Crystal; Symmetry; Functional; Remark; Result
Mg7La4Ge6; C2/m; ML-r2SCAN; -; modulus of rigidity (G) 44 GPa
1L-h-BN in contact with TaC(100); -; ML-r²SCAN+rVV10 with HSE06 band edges; this method failed a lab check; Schottky barrier height for electrons 2.0 eV
amorphous As30Ge16S43Se11; -; an ML model of a learned potential; -; mass density ρm 3.3 g/cc
NaxAg1−xNbO3 (x = 0.5)/PbZrxHf1−xO3 (x = 0.5) on Ba0.5Pb0.5Hf0.25Ti0.75O3(001); -; an ML model of a dielectric-dependent hybrid + spin-orbit coupling; this method failed a lab check; valence band lineup (Na0.5Ag0.5NbO3 measured from PbZr0.5Hf0.5O3) -0.2 eV
ordered InSb0.5P0.5; P-4m2; ML-HSE06; -; predicted band gap 0.4 eV
melanothallite (Cu2OCl2); -; ML-r2SCAN; -; electron effective mass m* 12 m_0
interface between VZn3 and c-BN(001); -; ML-r2SCAN; -; γ_int 4.1 J/m²
β-(InxGa1−x)2O3 (x = 0.125)/β-(AlxGa1−x)2O3 (x = 0.625) on β-Al1.25Ga0.75O3(010); -; an ML model of a dielectric-dependent hybrid + spin-orbit coupling; this method failed a lab check; valence band lineup (β-In0.25Ga1.75O3 measured from β-Al1.25Ga0.75O3) 0.1 eV
a-Dy0.7La0.3O1.5/Ge insulator-semiconductor interface; -; ML-r²SCAN with hybrid band edges; "a learned potential made the glass; this method failed a lab check; 4f levels left out"; conduction-edge offset (Dy0.7La0.3O1.5 minus Ge) 2.6 eV
CdAg4Yb; F-43m; ML-r2SCAN; -; K0 79 GPa
Mo2C(111)/CoAl(110) interface; -; ML-r²SCAN+rVV10; this method failed a lab check; work of separation 3.3 J/m²
Ga-terminated Ti2GaC(0001)/Rh(001) interface; -; ML-r²SCAN+rVV10; this method failed a lab check; work of separation 5.0 J/m²
amorphous Ca-Si-Ta-O-N (cation ratio Ca:Si:Ta = 39:33:28, N/(N+O) = 0.5); -; ML-r²SCAN+rVV10; a learned potential made the glass; material density 5.0 g/cc
amorphous Hf–H (91 at.% Hf and 9 at.% H, ρ = 2.226 g/cm³); -; ML-r²SCAN+rVV10; a learned potential made the glass; modulus of elasticity 90 GPa
Ga4Nb3Mn2; P21/c; ML-r2SCAN; -; plasma frequency 2.0 eV
amorphous As–Te (43 at.% As and 57 at.% Te); -; an ML model of a learned potential; -; mass density ρm 5.4 g/cc